P-6m2 NbN(10-10) on P42/mnm TiO2(100) was studied in ML-r2SCAN+rVV10 with HSE06 band edges (remark: this method failed a lab check), where its φ_Bn equals 1.04 eV. A missing S atom in ordered Bi2Te1.5S1.5 [Cm, monoclinic] was studied in ML-DD-RSH-CAM (remark: further charges may be stable), where its acceptor level (0/1-) above E_v equals 0.87 eV.